Predictions of a model fitted to DFT for materials that may not exist (not calculations).

ML-r2SCAN meta-GGA run on Au5Li3 (Cmmm) finished: predicted energy gap = 0.00 eV
ML-r2SCAN meta-GGA run on IrNiAs6 (C2/m) finished: plasma energy ħω_p = 2.28 eV
ML-r²SCAN+rVV10 run on CuAu(101) on ZrO2(−111) (baddeleyite structure) (remark: this method failed a lab check) finished: ideal work of separation = 0.89 J m-2
ML-r²SCAN+rVV10 run on amorphous Si15In2Te51Se32 (remark: a learned potential made the glass) finished: ΔE_form = -0.10 eV atom⁻¹